These calculated values have been blurred a little, so none is exact

Calculations on the O_i defect adjacent to an interstitial O atom in alpha-quartz SiO2 with approximate HSE06 yield a binding energy (positive if they attract) (O_i(-1) + O_i(0) → O_i–O_i(-1)) of 1.73 eV.
With approximate HSE06, we obtain for a vacancy of Al next to a vacancy of O in θ-Al2O3 (space group C2/m) (remark: v_Al(-3) may not be converged) a binding energy when E_F lies at the conduction band's bottom of 0.3 eV.
Calculations on the Li_Zn-Si_Ga complex in InGaZnO4 (space group P2/m) (an ordered alloy) with approximate HSE06 yield a Fermi-level-dependent binding energy at the conduction band's bottom of 0.86 eV.
With approximate HSE06, we obtain for the Zn_Ga-V_Ga complex in wurtzite GaN (remark: Zn_Ga–v_Ga(-4) may not be converged; Zn_Ga–v_Ga can rearrange into a lower defect) an energy of the -3/-4 transition below the conduction band bottom of 0.29 eV.
Calculations on migration of interstitial Ta in AlN (space group P63mc) (wurtzite, charge +2, unpaired electrons: 1) with approximate r2SCAN yield an energy barrier for diffusion (excluding formation) (within the (0 0 1) plane) of 1.49 eV.
With approximate HSE06, we obtain for Mg replacing a Ga atom next to Sn in place of one Ga atom in β-Ga2O3 a E_B (neutral) of 4.25 eV.
Calculations on silicon replacing a gallium atom paired with the indium vacancy in CuAu-type InGaAs2 (an ordered alloy) with approximate HSE06 (remark: Si_Ga–v_In(+1) can rearrange into a lower defect; Si_Ga–v_In can rearrange into a lower defect; at or just beyond a band edge in HSE06) yield a +1/0 ionization level above the VBM of -0.39 eV.
Calculations on Ti(i) carrying total charge +2 in BN (space group F-43m) (zinc-blende) with approximate r2SCAN yield a long-range migration barrier (in all three dimensions) of 1.21 eV.
With approximate r2SCAN, we obtain for diffusing F interstitials in Au (space group Fm-3m) (fcc) a kinetic barrier to long-range diffusion (in all three dimensions) of 0.08 eV.
Calculations on P on Se's site next to Ta on W's site in 2H-WSe2 (space group P63/mmc) with approximate HSE06 yield a reaction energy gain for P_Se(-1) + Ta_W(-1) → P_Se–Ta_W(-2) of -0.73 eV.
With approximate HSE06, we obtain for the N_P-Si_In complex in ZB InP a binding energy (positive if they attract) (between neutral defects) of -0.03 eV.
With approximate r2SCAN, we obtain for the Cl interstitial carrying total charge +1 in AlAs (space group F-43m) (zinc-blende) a kinetic barrier to long-range diffusion (in all three dimensions) of 1.46 eV.
With approximate HSE06, we obtain for a Sr_Hf substitution in HfO2 (space group Pca21) a ε(0/-2) referenced to the valence band edge of 1.35 eV.
Calculations on the nearest-neighbour configuration of F on the O sublattice and a single Nb atom replacing Ti in rutile TiO2 (space group P42/mnm) with approximate HSE06 (remark: sensitive to the host's soft mode) yield a neutral complex dissociation energy of -0.44 eV.
Calculations on the V_Ca-H_i pair in α-CaF2 with approximate HSE06 (remark: the host may rearrange around v_Ca–H_i(+1); the host may rearrange around v_Ca(0)) yield a binding energy (attraction positive) for v_Ca(0) + H_i(+1) → v_Ca–H_i(+1) of 1.5 eV.
Calculations on Zn on Si's site next to interstitial Si in diamond cubic Si (space group Fd-3m) with approximate HSE06 (remark: Zn_Si–Si_i(+1) has rearranged away from the named sites; Zn_Si–Si_i(0) has rearranged away from the named sites) yield a ε(+1/0) referenced to the valence band edge of 1.02 eV.